| Compound | Symmetry | Functional | Result |
|---|---|---|---|
| Zn₂ZrCa₂ | Cmmm, orthorhombic | ML-r²SCAN | shear modulus 24.7 GPa |
| C₂₆H₂₀O₂ | C2, monoclinic | ML-r2SCAN+rVV10 | electron effective mass m* 5.4 m0 |